However they are worded, all statements below give machine-learned estimates of the named method's results, not calculations or measurements. Some random noise has been added.

In the case of antimony replacing phosphorus adjacent to hafnium replacing indium in InP, the pairing energy (neutral defects, energy released on pairing) from ML-estimated hybrid DFT (HSE06) is 0.01 eV.
The interstitial trapping energy (energy before capture minus energy after, neutral charge states throughout) obtained with ML-estimated hybrid DFT (HSE06) for one Ta atom in an interstitial position bound to a dopant-vacancy complex of composition SbV in α-Ge is 2.72 eV.
Applied to polar orthorhombic hafnia-type ZrO2(210) coated with Mo(110), with P at 5.2 atoms per nm² at the boundary (remark: this method failed a lab check: a work of adhesion's change between two substrates), ML-estimated r²SCAN+rVV10 gives the work of separation after relaxation as 0.9 J/m^2.
For the relaxed work of adhesion for polar orthorhombic hafnia-type ZrO2(210) covered first with an amount of H equivalent to 0.81 ML and then with TiAl(101) (remark: this method failed a lab check: a work of adhesion's change between two substrates), the ML-estimated r²SCAN+rVV10 value is 1.2 J/m^2.
If ML-estimated hybrid DFT (HSE06) is used for the aluminum-copper pair (Al_Si–Cu_Si) in diamond cubic Si (Fd-3m), the resulting pairing energy (> 0 is attractive) for neutral pair from neutral constituents is about 0.7 eV.
With ML-estimated hybrid DFT (HSE06), the E_b (neutral pair from neutral constituents, positive if bound) for Te substituting for O paired with Ru substituting for Al (TeO–RuAl) in alpha-aluminum oxide is 2.0 eV.
Density functional theory with ML-estimated r²SCAN+rVV10 puts the work of separation (relaxed, with the impurity staying on whichever surface gives the lower energy) for the TiN(001)/Mo-ended Mo2B(001) boundary decorated with Ti at a dose of 2.5e14 cm^-2 (remark: this method has passed no lab check, and failed one on pairs that react) at about 2.9 J/m^2.
Our ML-estimated DFT (r2SCAN) estimate of the interfacial work of separation for the Cu(001)/TiN(001) junction incorporating O at a coverage of 0.62 ML (remark: not checked against measurements) is 1.9 J/m^2.
ML-estimated DFT (r2SCAN) predicts the segregation energy (best interface site versus semiconductor bulk, negative values favour pile-up) for the La2O3/Ge(001) heterointerface hosting the Mo_i defect (remark: an idealized interface; a learned potential made the glass) to be -1.57 eV.
ML-estimated hybrid DFT (HSE06) complex binding energy (energy released on pairing) for neutral pair from neutral constituents for a Mg_Si-Fe_i pair in diamond cubic Si: about 1.74 eV.
In the case of the Ni-Si pair (Ni_i–Si_Sn) in rutile tin(IV) oxide, the association energy for neutral defects (energy cost of separating the pair) from ML-estimated hybrid DFT (HSE06) is about 1.0 eV.
Method: ML-estimated hybrid DFT (HSE06); property: neutral-interstitial binding energy; structure: the Co_i defect trapped by the vacancy-centred Zn4V cluster in Ge; value: about 1.6 eV.
The predicted pairing energy (isolated neutral defects minus neutral pair, positive if bound) for the nearest-neighbour pair of an adsorbed Ru atom and the Se monovacancy in single-layer MoSe2, using ML-estimated hybrid DFT (HSE06), is 2.60 eV.
The ML-estimated hybrid DFT (HSE06) binding energy E<sub>b</sub> for neutral pair from neutral constituents (isolated defects minus complex) for a substitutional vanadium impurity at the Ge site adjacent to interstitial Fe in rutile germanium dioxide (P4<sub>2</sub>/mnm, No. 136) is 1.81 eV.
Entry for Ir(001) in contact with Nb2C(01-11) across an interface containing 2.3 atoms of N per square nanometre (remark: this method has passed no lab check, and failed one on pairs that react): ML-estimated r²SCAN+rVV10 work of separation (relaxed, with the impurity staying on whichever surface gives the lower energy) = 4.4 J/m^2.
Within ML-estimated hybrid DFT (HSE06), the trap binding energy (last interstitial only, all species neutral, positive if trapped) for the defect in Ge made by adding a single Mn interstitial to a monovacancy with four Ga substituted in its first shell comes to 2.67 eV.
With ML-estimated hybrid DFT (HSE06), the vacancy-dopant cluster binding energy (amount by which the neutral cluster lies below all its isolated neutral parts) for a single As3MgV defect in diamond cubic elemental silicon is 7.9 eV.
System: the Ta_i defect trapped by a single C2V defect in elemental silicon-I; functional: ML-estimated hybrid DFT (HSE06); attachment energy (one extra neutral interstitial joining a neutral cluster, positive if bound): 4.4 eV.
